| formula | functional | remark | εs |
|---|---|---|---|
| a-Al₅₆C₂₇O₁₇ (ρ = 2.517 g/cm³) | ML-r²SCAN | a learned potential made the glass | 11 |
| amorphous 50HfO₂–22TiO₂–19SiO₂–9WO₃ (mol%) | ML-r²SCAN | a learned potential made the glass | 15 |
| amorphous 90.5Ta₂O₅–9.5SrO (mol%) | ML-r²SCAN | a learned potential made the glass | 19 |
| a-P₁₄Se₅₄Te₃₂ | ML-r²SCAN | a learned potential made the glass | 19 |
| amorphous Si60La25Al15 oxynitride with 41% N | ML-r²SCAN | a learned potential made the glass | 12 |
| amorphous 34.2La₂O₃–65.8HfO₂ (mol%) | ML-r²SCAN | a learned potential made the glass | 22 |
| amorphous 67B₂O₃–33La₂O₃ (mol%) | ML-r²SCAN | a learned potential made the glass | 11 |
| amorphous Zn81W14Si5 oxide | ML-r²SCAN | a learned potential made the glass | 13 |
| amorphous In67Ge25Sn8 oxide | ML-r²SCAN | a learned potential made the glass | 14 |
| a-Si₀.₈Y₀.₁₄Zr₀.₀₆O₀.₉₆₅N₀.₆₄₃ | ML-r²SCAN | a learned potential made the glass | 9 |
| amorphous 82.9WO₃–13.5ZrO₂–3.6P₂O₅ (mol%) | ML-r²SCAN | a learned potential made the glass | 11 |
| amorphous Sc63Hf37 oxynitride with 32% N | ML-r²SCAN | a learned potential made the glass | 23 |